Estimated by a model fitted to DFT

polar orthorhombic HfO2 (Pca2_1), Cr diffusing interstitially, q=+1 by ML-estimated r2SCAN -> migration barrier 2.57 eV